Machine-learning estimates, not calculations

According to ML-HSE06, a complex of gallium substituting for silicon and a Co_i interstitial in 4H-SiC (remark: shallow levels aren't counted) has a 0/-1 level, VBM-referenced of 3.02 eV.
According to ML-estimated HSE06, the nearest-neighbour pair of Se at a site normally held by N and a vacancy on the N sublattice in wurtzite GaN (remark: shallow levels aren't counted) has a transition level above valence band (+2/+1) of 2.4 eV.
At the surrogate HSE06 level, a complex of a La_Hf substitution and a Na_i interstitial in HfO2 (Pca21) (remark: shallow levels aren't counted) shows a ε(+2/+1) − E_V of 0.47 eV.
According to surrogate HSE06, K on In's site next to Mg on Zn's site in crystalline InGaZnO4, with Ga and Zn ordered in rows (remark: shallow levels aren't counted) has a ε(-1/-2) referenced to the valence band edge of 1.03 eV.
At the ML-estimated HSE06 level, Cl at an O site paired with a P_Ga substitution in beta-Ga2O3 (C2/m) (remark: shallow levels aren't counted) shows a transition level above valence band (+3/+1) of 2.94 eV.
According to estimated HSE06, a nearest-neighbor pair of Ge in place of one La atom and a Ba atom occupying a La site in hexagonal La2O3 (remark: shallow levels aren't counted) has a +1/0 level relative to the VBM of 0.8 eV.
At the surrogate HSE06 level, a nearest-neighbor pair of a Ta_In substitution and Ag substituting for In in zinc-blende InP (F-43m) (remark: shallow levels aren't counted) shows a +1/0 ionization level above the VBM of 0.11 eV.
According to ML-HSE06, the Ta-on-Zr substitution as a nearest neighbour of substitutional S on the O site in m-ZrO2 (remark: shallow levels aren't counted) has a location of ε(0/-1) above the valence band edge of 4.91 eV.
At the estimated HSE06 level, the Co_i-Cu_i complex in diamond cubic Si (Fd-3m) (remark: shallow levels aren't counted) shows a transition level above valence band (+1/0) of 0.74 eV.
According to surrogate HSE06, a vacant O site with B occupying one Al site as its nearest neighbour in rhombohedral LaAlO3 (remark: shallow levels aren't counted) has a +1/0 ionization level above the VBM of 4.25 eV.
According to ML-estimated HSE06, a complex of Se in place of one O atom and interstitial O in corundum (Al2O3) (remark: shallow levels aren't counted) has a +3/+2 charge-state transition energy above the VBM of 0.74 eV.
According to ML-predicted HSE06, S on O's site next to Zn on Si's site in low quartz (SiO2) (remark: shallow levels aren't counted) has a (+3/+2) level measured from the valence band maximum of 0.56 eV.
According to ML-HSE06, the Al-on-Y substitution adjacent to Mo on the Y sublattice in cubic Y2O3 (remark: shallow levels aren't counted) has a ε(-2/-3) − E_V of 5.57 eV.
According to ML-predicted HSE06, a complex of manganese replacing a zirconium atom and nitrogen substituting for oxygen in HfZrO4 (Pc) (an ordered alloy) (remark: shallow levels aren't counted) has a -3/-4 level relative to the VBM of 4.87 eV.
At the ML-HSE06 level, As on Ga's site next to Be on Ga's site in zinc-blende GaAs (remark: shallow levels aren't counted) shows a +1/0 charge-state transition energy above the VBM of 0.71 eV.
According to ML-HSE06, Lu on In's site next to N on O's site in bixbyite In2O3 (Ia-3) (remark: shallow levels aren't counted) has a transition level above valence band (+4/+3) of 0.9 eV.